Learned estimates of DFT results (not first-principles results):

| crystal | method | remark | density (d) [g/cm^3] |
|---|---|---|---|
| amorphous Si₀.₆₂Zn₀.₂₅Al₀.₁₃Ox | ML-r2SCAN+rVV10 | a learned potential made the glass | 2.88 |
| amorphous As38Ge34Se28 | ML-r2SCAN+rVV10 | a learned potential made the glass | 4.80 |
| amorphous La₀.₄₂Mg₀.₂₉P₀.₂₉Ox | ML-r2SCAN+rVV10 | a learned potential made the glass | 4.67 |
| amorphous hafnium silicon aluminum oxynitride (Hf₀.₆₃Si₀.₁₉Al₀.₁₈O₁.₁₆₃N₀.₄₉₈) | ML-r2SCAN+rVV10 | a learned potential made the glass | 7.60 |